* Cd8In8O19 (Cm): ML-HSE06 hybrid DFT electronic permittivity 4.82
* Ca8Rh3Pd2 (Pm-3n), (100)-oriented surface: ML-r2SCAN meta-GGA work function 2.86 eV
* Ba3LaB8 (Pm-3m), (100)-oriented surface: ML-r2SCAN meta-GGA work function 2.28 eV
* InGaVF6 (P312): ML-r²SCAN+U mean electron effective mass 0.73 electron masses
* interface between Ni(111) and Li2CO3(001): ML-r²SCAN+rVV10 (remark: this method failed a lab check) work of separation 0.47 J/m²
* V3Au on amorphous HfO2: ML-r2SCAN meta-GGA (remark: a learned potential made the glass; this method failed a lab check) effective work function 3.92 eV
* WSSe monolayer (Se side down) in contact with Sn(101): ML-r²SCAN+rVV10 with HSE06 band edges (remark: this method failed a lab check) electron barrier 1.10 eV
* Sr2ErCu2GaO7 (Ima2): ML-r2SCAN meta-GGA mean electron effective mass 1.08 electron masses
* Mg2TaN4 (R-3m): ML-r2SCAN meta-GGA estimated band gap 0.00 eV
* YSe on top of In2AsP(001): ML-r2SCAN meta-GGA interface energy -0.21 J/m²
* GaN–Ta0.6Zn0.4O1.63N0.18 interface: ML-r²SCAN with hybrid band edges (remark: a learned potential made the glass; this method failed a lab check) electron barrier 1.29 eV
* Co(CH4N2In)2(InCN)2 (P-1): ML-r²SCAN+rVV10 and HSE06 electronic permittivity 3.98